These calculated values have been blurred a little, so none is exact

C(i) migration in polar orthorhombic hafnium(IV) oxide (Pca21) (charge state +4) was studied in approximate r2SCAN, where its migration barrier along [0 0 1] equals 0.82 eV.